Q: What does ML-r²SCAN+rVV10 give for non-crystalline SiB₅N₄ (ρ = 2.116 g/cm³) (remark: a learned potential made the glass)?
A: The modulus of elasticity in tension is 156 GPa.

Task: estimate the ML-DFT-r2SCAN result for Bi4S (Amm2).
Answer: formation energy -0.07 eV per atom

Q: What does ML-r²SCAN+rVV10 give for LiCoO₂(101̄4) [R3̄m] on CaTa₄O₁₁(112̄2) [P6₃22] (remark: this method failed a lab check)?
A: The work of separation is 1.50 J/m².

Q: What does an ML model of a dielectric-dependent hybrid + spin-orbit coupling give for the junction between La₀.₅Bi₀.₅Al₀.₇₅Sc₀.₂₅O₃ and BiGaO₃ on a (001) K₀.₅Ag₀.₅TaO₃ substrate (remark: this method failed a lab check)?
A: The barrier height for holes going from La₀.₅Bi₀.₅Al₀.₇₅Sc₀.₂₅O₃ to BiGaO₃ is -0.66 eV.